Values estimated by a neural network for possibly hypothetical materials (not calculations).

Q: What does ML-HSE06 with spin–orbit coupling give for Si$_{0.8125}$Ge$_{0.1875}$/Si$_{0.90625}$Ge$_{0.09375}$ on a (110) GaAs substrate (remark: this method failed a lab check)?
A: The valence band discontinuity ΔE$_v$ (positive if higher in Si$_{0.8125}$Ge$_{0.1875}$) is 0.1 eV.